compound & symmetry & theory & bulk modulus of elasticity [GPa] \\
\hline
NBO4 & I-4 & ML-r²SCAN & 25 \\
WCd8Cr7C4 & P-3m1 & ML-r²SCAN & 100 \\
MgPuB2 & Pnma & ML-r²SCAN & 91 \\
NbPtGe & P21/m & ML-r²SCAN & 205 \\
NiVSe & P4/nmm & ML-r2SCAN+rVV10 & 54 \\
Zn3La3N5 & P-1 & ML-r²SCAN & 124 \\
YSc3Se4 & Cmmm & ML-r²SCAN & 87 \\
Al2Mg3 & P-62m & ML-r²SCAN & 52 \\